ML-DFT-HSE06 predicts that an As atom occupying a S lattice site in ScSiS3 in No. 148 (remark: further charges may be stable) has an E(+/0) - E_VBM of 0.99 eV.
ML-r2SCAN with HSE06 band edges predicts that a Mg atom occupying a Sc lattice site in perovskite yttrium scandate (remark: further charges may be stable) has an E(+/0) - E_VBM of 0.65 eV.
ML-r2SCAN with HSE06 band edges gives a H atom occupying a S lattice site in zirconium oxysulfide in No. 198 (remark: further charges may be stable) an E(+/0) - E_VBM of 3.27 eV.
ML-r2SCAN with HSE06 band edges gives Fe on O's site in MgGeO3 in Pmma (remark: further charges may be stable) an E(+/0) - E_VBM of 2.91 eV.
ML-DD-RSH-CAM gives Th vacancy in Rb4Th2(P2S6)3 in P-1 (remark: further charges may be stable) an E(+/0) - E_VBM of 0.90 eV.
ML-r2SCAN with HSE06 band edges gives F on O's site in LaTa3O9 in C2/m (remark: further charges may be stable) an E(+/0) - E_VBM of 3.81 eV.
ML-r2SCAN+rVV10 with HSE06 band edges predicts that a S atom occupying a F lattice site in C32H28F6N8O4Zn in No. 2 (remark: further charges may be stable) has an E(+/0) - E_VBM of 1.74 eV.
ML-DFT-r2SCAN gives a Zr atom occupying an Y lattice site in yttria in No. 206 (remark: further charges may be stable) an E(+/0) - E_VBM of 4.81 eV.
ML-DFT-HSE06 predicts that a Mo atom occupying a H lattice site in KMnH2BP2O9 in No. 14 (remark: further charges may be stable) has an E(+/0) - E_VBM of 3.20 eV.
ML-r2SCAN with HSE06 band edges predicts that an Al interstitial in silver aluminium selenide in No. 122 (remark: further charges may be stable) has an E(+/0) - E_VBM of 2.15 eV.
ML-r2SCAN with HSE06 band edges gives a Sr interstitial in Sr3Ti3In2GeO14 in No. 2 (remark: further charges may be stable) an E(+/0) - E_VBM of 4.27 eV.
ML-r2SCAN with HSE06 band edges gives interstitial Cu in CsHF2 in I4/mcm (remark: further charges may be stable) an E(+/0) - E_VBM of 6.81 eV.
ML-DFT-HSE06 gives S on Ga's site in Ga2S3 in I41/amd (remark: further charges may be stable) an E(+/0) - E_VBM of 0.89 eV.
ML-DFT-HSE06 gives C on O's site in CrO3 in Ama2 (remark: further charges may be stable) an E(+/0) - E_VBM of 2.27 eV.
ML-DFT-HSE06 gives Zr on Y's site in Y4Si2O7S3 in I41/amd (remark: further charges may be stable) an E(+/0) - E_VBM of 2.66 eV.
ML-DFT-HSE06 gives Rh on the Cd site in TlCd2RhO4 in No. 5 (remark: further charges may be stable) an E(+/0) - E_VBM of 0.63 eV.
ML-DD-RSH-CAM predicts that I on S's site in Na2In2S3 in C2/m (remark: further charges may be stable) has an E(+/0) - E_VBM of 2.45 eV.
ML-r2SCAN with HSE06 band edges predicts that an O interstitial in gallium tantalate in No. 12 (remark: further charges may be stable) has an E(+/0) - E_VBM of 1.79 eV.
ML-r2SCAN+rVV10 with HSE06 band edges predicts that the H interstitial in AgIn2PSe2 in No. 119 (remark: further charges may be stable) has an E(+/0) - E_VBM of 0.86 eV.
ML-r2SCAN with HSE06 band edges predicts that an O monovacancy in C12H16ClN5O2S in No. 2 (remark: further charges may be stable) has an E(+/0) - E_VBM of 0.30 eV.
ML-DFT-HSE06 predicts that F vacancy in Cs2Al7O9F13 in P63/mmc (remark: further charges may be stable) has an E(+/0) - E_VBM of 2.73 eV.
ML-r2SCAN with HSE06 band edges gives an Y atom occupying a Ba lattice site in Ba2LaTaO6 in No. 14 (remark: further charges may be stable) an E(+/0) - E_VBM of 4.76 eV.
ML-DFT-HSE06 gives an As atom occupying a S lattice site in TlScS2 in No. 166 (remark: further charges may be stable) an E(+/0) - E_VBM of 0.01 eV.
ML-DFT-HSE06 predicts that a N interstitial in LaGeN2 in No. 15 (remark: further charges may be stable) has an E(+/0) - E_VBM of 0.92 eV.
ML-r2SCAN with HSE06 band edges predicts that a S atom occupying a N lattice site in yttrium mononitride in No. 225 (remark: further charges may be stable) has an E(+/0) - E_VBM of 1.06 eV.
ML-DD-RSH-CAM predicts that Br on Se's site in Rb2Se2 in P-62m (remark: further charges may be stable) has an E(+/0) - E_VBM of 1.34 eV.
ML-r2SCAN with HSE06 band edges predicts that an At atom occupying a Se lattice site in LaSeCl in No. 194 (remark: further charges may be stable) has an E(+/0) - E_VBM of 2.80 eV.
ML-DD-RSH-CAM gives a N monovacancy in Th16Po7TeN16 in No. 57 (remark: further charges may be stable) an E(+/0) - E_VBM of 1.37 eV.
ML-DD-RSH-CAM gives a Cr atom occupying an Ag lattice site in Y3AgSiSe7 in No. 173 (remark: further charges may be stable) an E(+/0) - E_VBM of 1.75 eV.
ML-DFT-HSE06 gives a Gd atom occupying a Ca lattice site in SrCaSn in No. 62 (remark: further charges may be stable; 4f levels left out) an E(+/0) - E_VBM of 0.66 eV.
ML-r2SCAN with HSE06 band edges gives F vacancy in Ca2AsF in I41/amd (remark: further charges may be stable) an E(+/0) - E_VBM of 1.12 eV.
ML-DFT-HSE06 gives F on O's site in Ag2GaAlO4 in P-3m1 (remark: further charges may be stable) an E(+/0) - E_VBM of 2.38 eV.